ML-r2SCAN+rVV10 with HSE06 band edges predicts that Br on Se's site in As2Se3 (space group P21/c) (remark: further charges may be stable) has a transition level ε(-/0) measured from the VBM of 1.52 eV. ML-r2SCAN+rVV10 predicts that amorphous InAsTe (atomic ratio In:As:Te = 51:38:11) (remark: a learned potential made the glass) has a ΔE_form of -0.21 eV per atom. ML-HSE06 predicts that WTe3SBr (space group P-1) has an estimated VBM–CBM gap of 1.15 eV. ML-r2SCAN gives SrLaScO4 (space group I4mm) an electronic part of the relative permittivity (ε_el) of 4.23.